A fitted model's guesses for known or invented materials:

Task: estimate the ML-DD-RSH-CAM result for the Se_Br defect in CaBr₂·6H₂O (P321) (remark: further charges may be stable).
Answer: transition level above valence band (0/-1) 3.6 eV

Q: What does ML-r²SCAN give for the N_S defect in MoS₂ (P6₃/mmc) (remark: further charges may be stable)?
A: The transition level above valence band (0/-1) is 0.2 eV.

Q: What does ML-HSE06 give for Li vacancy in BaLiScSe3 (P21/m) (remark: further charges may be stable)?
A: The transition level above valence band (0/-1) is 0.1 eV.

Task: estimate the ML-DD-RSH-CAM result for Li on Sr's site in Sr2GaSbO6 (I4/m) (remark: further charges may be stable).
Answer: transition level above valence band (0/-1) 1.6 eV

Q: What does ML-HSE06 give for the V_F defect in SrSnF₄ (P4/nmm) (remark: further charges may be stable)?
A: The transition level above valence band (0/-1) is 4.2 eV.

Q: What does ML-r2SCAN+rVV10 with HSE06 band edges give for B on Ge's site in GeS2 (I41/acd) (remark: further charges may be stable)?
A: The transition level above valence band (0/-1) is 1.1 eV.

Q: What does ML-r2SCAN+rVV10 with HSE06 band edges give for the N_S defect in ZrS₂ (R-3m) (remark: further charges may be stable)?
A: The transition level above valence band (0/-1) is 0.0 eV.

Q: What does ML-r2SCAN with HSE06 band edges give for the N_O defect in LiC₂O₂ (C2/m) (remark: further charges may be stable)?
A: The transition level above valence band (0/-1) is 2.6 eV.

Q: What does ML-r2SCAN with HSE06 band edges give for the Fe_Si defect in Tb₃CuSiSe₇ (P6₃) (remark: further charges may be stable; 4f levels left out)?
A: The transition level above valence band (0/-1) is 0.5 eV.

Task: estimate the ML-r2SCAN+rVV10 with HSE06 band edges result for the Sbᵢ defect in RbInSb₄ (C2) (remark: further charges may be stable).
Answer: transition level above valence band (0/-1) 0.8 eV

Task: estimate the ML-HSE06 result for the Sr_Rb defect in Rb₂WS₄ (C2/m) (remark: further charges may be stable).
Answer: transition level above valence band (0/-1) 3.1 eV

Q: What does ML-r2SCAN with HSE06 band edges give for the V_Ti defect in SrTi₄O₉ (R-3m) (remark: further charges may be stable)?
A: The transition level above valence band (0/-1) is 1.7 eV.

Q: What does ML-r2SCAN with HSE06 band edges give for the Pᵢ defect in Ca(PF₆)F (P-1) (remark: further charges may be stable)?
A: The transition level above valence band (0/-1) is 6.2 eV.

Q: What does ML-HSE06 give for the Mg_Ga defect in CaGaO(BO₃) (Ccc2) (remark: further charges may be stable)?
A: The transition level above valence band (0/-1) is 1.3 eV.

Q: What does ML-r2SCAN with HSE06 band edges give for Al vacancy in Cu2InAlS4 (I-4) (remark: further charges may be stable)?
A: The transition level above valence band (0/-1) is 0.6 eV.

Task: estimate the ML-r2SCAN with HSE06 band edges result for the V_Na defect in KNa₂AlGe₆O₁₅ (Imma) (remark: further charges may be stable).
Answer: transition level above valence band (0/-1) 1.5 eV

Q: What does ML-r2SCAN+rVV10 with HSE06 band edges give for the Fe_Mg defect in ordered MgTe₀.₇₅Se₀.₂₅ (P-43m) (remark: further charges may be stable)?
A: The transition level above valence band (0/-1) is 2.8 eV.

Task: estimate the ML-r2SCAN with HSE06 band edges result for N on Te's site in Cs4Te3S3 (P2/c) (remark: further charges may be stable).
Answer: transition level above valence band (0/-1) 1.3 eV

Q: What does ML-r2SCAN with HSE06 band edges give for the Mg_In defect in ordered In₀.₂₅Al₀.₇₅As (P-43m) (remark: further charges may be stable)?
A: The transition level above valence band (0/-1) is 0.1 eV.

Task: estimate the ML-HSE06 result for the V_Mg defect in Mg₃BeTe₄ (P-43m) (remark: further charges may be stable).
Answer: transition level above valence band (0/-1) 1.0 eV

Task: estimate the ML-r2SCAN with HSE06 band edges result for the K_Ba defect in Ba₃(AsO₄)₂ (R-3m) (remark: further charges may be stable).
Answer: transition level above valence band (0/-1) 1.3 eV

Task: estimate the ML-HSE06 result for the N_O defect in AgGaO₂ (R-3m) (remark: further charges may be stable).
Answer: transition level above valence band (0/-1) 0.7 eV

Task: estimate the ML-HSE06 result for the Te_Zn defect in ordered ZnTe₀.₅S₀.₅ (Cm) (remark: further charges may be stable).
Answer: transition level above valence band (0/-1) 1.3 eV

Task: estimate the ML-r2SCAN with HSE06 band edges result for Br on O's site in K2CdO2 (Pbcn) (remark: further charges may be stable).
Answer: transition level above valence band (0/-1) 2.8 eV